README: all listed values are machine-learned estimates of what the stated method would give and should not be cited as calculations or measurements. Some random noise has been added.

The binding energy (drop in energy from two distant neutral defects to one neutral pair) obtained with surrogate HSE06 hybrid DFT for one Sc atom in place of a host Mo atom in the first coordination shell of the V_Se defect in 1L-MoSe2 is 1.6 eV.
Next is the Zr-Ni pair (Zr_Al–Niᵢ) in alpha-alumina (R-3c, No. 167), where surrogate HSE06 hybrid DFT puts the binding energy of the complex for neutral pair from neutral constituents (energy cost of separating the pair) at 1.6 eV.
Property: binding energy (positive if they attract) (between neutral defects); system: a defect pair of indium incorporated on the boron sublattice and platinum incorporated on the boron sublattice in hexagonal BN; surrogate HSE06 hybrid DFT value: 0.83 eV.
The surrogate HSE06 hybrid DFT prediction for the binding energy (neutral pair from neutral constituents, positive means attraction) of a Mn–Ni defect pair (Mn$_{\mathrm{Zn}}$–Ni$_{\mathrm{i}}$) in SeZn is 1.6 eV.
The binding energy (positive if they attract) (between neutral defects) obtained with surrogate HSE06 hybrid DFT for B on Si's site next to Bi on N's site in beta-Si3N4 (P63/m) is 2.8 eV.
Next is the complex formed by a niobium dopant on a gallium site and interstitial gold in monoclinic gallium sesquioxide, where surrogate HSE06 hybrid DFT puts the binding energy (positive if they attract) (between neutral defects) at about 1.91 eV.
The value we adopt for the surrogate HSE06 hybrid DFT neutral-pair binding energy of Nb at a site normally held by Te and one P atom in place of a host Mo atom side by side in 1L-MoTe2 is 2.87 eV.
Q: What is the surrogate HSE06 hybrid DFT binding energy (positive if they attract) (between neutral defects) for hafnium on the nitrogen site paired with the sulfur interstitial (Hf(N)–S(i)) in N2OSi2 (Cmc2_1, #36)? A: 3.7 eV.
Q: What is the surrogate HSE06 hybrid DFT binding energy (positive if they attract) (between neutral defects) for As on O's site next to interstitial Ni in wurtzite ZnO (P63mc)? A: about 2.25 eV.
Modelling a Si–Ga defect pair (Si_O–Ga_Ti) in anatase TiO2 (I4_1/amd, no. 141) with surrogate HSE06 hybrid DFT, one finds that the binding energy (positive if they attract) (between neutral defects) is 0.7 eV.
Evaluating the pair binding energy (positive = bound) for neutral defects for interstitial N neighboring Br replacing O in alpha-quartz silica with surrogate HSE06 hybrid DFT gives about 3.1 eV.
For Cu on Si's site next to Sb on Si's site in 3C-SiC (F-43m), the complex binding energy (isolated defects minus complex) for neutral defects expected from surrogate HSE06 hybrid DFT is 1.8 eV.
Modelling a nearest-neighbor $\mathrm{V_{S}}$–$\mathrm{Sc_{i}}$ pair in tungstenite (WS$_2$) (#194) with surrogate HSE06 hybrid DFT, one finds that the binding energy (positive if they attract) (between neutral defects) is 2.0 eV.
This section concerns the Mn_i-S_As associate in cubic GaAs, whose pairing energy (neutral pair from neutral constituents, positive = bound) in surrogate HSE06 hybrid DFT is about 0.5 eV.
For the Na-Nb pair (Na_i–Nb_Ti) in anatase TiO2, the surrogate HSE06 hybrid DFT pairing energy for neutral defects (positive = bound) is 0.5 eV.
